## triclinic C₂₂H₁₃ClN₂ [P-1]
ML-r2SCAN+rVV10 results
estimated smallest same-k valence-to-conduction gap with SOC: 1.87 eV